Crystal, Space group, System, Functional, Remark, Result
samarium gallium oxide (Sm3Ga5O12), Ia-3d, "Cl substituting for O, in the growth environment that most promotes this defect", ML-r2SCAN with HSE06 band edges, further charges may be stable, formation energy with Fermi level in mid gap 1.36 eV
Ba6SrZr(BO3)6, R-3, "La substituting for Ba, in the growth environment that most promotes this defect", ML-r2SCAN with HSE06 band edges, further charges may be stable, formation energy with Fermi level in mid gap -0.80 eV
Y4Be4FeCoGe2O17, P-1, "N on O's site, in the growth that favours it most", ML-r2SCAN with HSE06 band edges, further charges may be stable, formation energy with Fermi level in mid gap 3.56 eV
silver indium selenide (AgInSe2), Cc, "antisite In on the Se sublattice, in the growth environment that most promotes this defect", ML-r2SCAN with HSE06 band edges, further charges may be stable, formation energy with Fermi level in mid gap 2.43 eV
gallium aluminum antimonide (Ga3AlSb4), P-43m, "Si substituting for Sb, in the growth environment that most promotes this defect", ML-r2SCAN+rVV10 with HSE06 band edges, further charges may be stable, formation energy with Fermi level in mid gap 0.30 eV
wurtz-stannite Ag2CdGeS4, -, "La substituting for Ag, in the growth environment that most promotes this defect", ML-r2SCAN with HSE06 band edges, further charges may be stable, formation energy with Fermi level in mid gap 1.95 eV
yttrium chromium oxide (Y2Cr4O15), P21/c, "O-site vacancy, in the growth environment that most promotes this defect", ML-r2SCAN with HSE06 band edges, further charges may be stable, formation energy with Fermi level in mid gap 0.82 eV
BiSi2Se6, P-1, interstitial Zn, "an ML model of the study of a defect (r2SCAN, against HSE06's band edges)", further charges may be stable, "defect's formation energy in mid-gap, under the growth that favours it 1.28 eV"
BaGaF5, P212121, "Te on F's site, in the growth that favours it most", ML-r2SCAN with HSE06 band edges, further charges may be stable, formation energy with Fermi level in mid gap 2.68 eV
magnesium zinc selenide (MgZnSe2), R3m, "Li substituting for Zn, in the growth environment that most promotes this defect", ML-r2SCAN+rVV10 with HSE06 band edges, further charges may be stable, formation energy with Fermi level in mid gap 0.12 eV
Zr3GeO8, I-42m, "native Ge interstitial, in the growth environment that most promotes this defect", ML-r2SCAN with HSE06 band edges, further charges may be stable, formation energy with Fermi level in mid gap 4.80 eV
EuZnB5O10, P21/c, "P substituting for Eu, in the growth environment that most promotes this defect", ML-r2SCAN with HSE06 band edges, further charges may be stable, formation energy with Fermi level in mid gap 2.92 eV
Li4Ca2MgSi2N6, C2/m, "Al substituting for Mg, in the growth environment that most promotes this defect", ML-r2SCAN with HSE06 band edges, further charges may be stable, formation energy with Fermi level in mid gap 1.25 eV
Cs2SnTe2Se, Cmc21, H interstitial, "an ML model of the study of a defect (r2SCAN+rVV10, against HSE06's band edges)", further charges may be stable, "defect's formation energy in mid-gap, under the growth that favours it 1.33 eV"
Ga2Ge4O11, P-1, interstitial Al, "an ML model of the study of a defect (r2SCAN+rVV10, against HSE06's band edges)", further charges may be stable, "defect's formation energy in mid-gap, under the growth that favours it 1.33 eV"
SrCaScInTe4, P2/m, "antisite Sc on the Sr sublattice, in the growth environment that most promotes this defect", ML-r2SCAN with HSE06 band edges, further charges may be stable, formation energy with Fermi level in mid gap 0.51 eV
Bi2O2(SO4), C2/c, "H on O's site, in the growth that favours it most", ML-r2SCAN with HSE06 band edges, further charges may be stable, formation energy with Fermi level in mid gap 0.90 eV
barium magnesium nitride (BaMg2N2), P-3m1, "C substituting for N, in the growth environment that most promotes this defect", ML-r2SCAN with HSE06 band edges, further charges may be stable, formation energy with Fermi level in mid gap 3.00 eV
lanthanum scandium nitride (LaSc2N3), P-3m1, "Sc-site vacancy, in the growth environment that most promotes this defect", ML-r2SCAN with HSE06 band edges, further charges may be stable, formation energy with Fermi level in mid gap 5.20 eV
Ca6SnO8, Fm-3m, "N on O's site, in the growth that favours it most", ML-r2SCAN with HSE06 band edges, further charges may be stable, formation energy with Fermi level in mid gap 3.42 eV
magnesium cadmium telluride (Mg2CdTe3), Cc, "P substituting for Te, in the growth environment that most promotes this defect", ML-r2SCAN+rVV10 with HSE06 band edges, further charges may be stable, formation energy with Fermi level in mid gap 0.67 eV
MgZnSi2P4, I-4, "Al substituting for Mg, in the growth environment that most promotes this defect", ML-r2SCAN with HSE06 band edges, further charges may be stable, formation energy with Fermi level in mid gap -0.16 eV
ruthenium telluride (RuTe2), Pnnm, "W substituting for Te, in the growth environment that most promotes this defect", ML-r2SCAN with HSE06 band edges, further charges may be stable, formation energy with Fermi level in mid gap 4.15 eV
Pb(SeH)Br, P4mm, "Se vacancy, in the growth that favours it most", ML-r2SCAN+rVV10 with HSE06 band edges, further charges may be stable, formation energy with Fermi level in mid gap 1.34 eV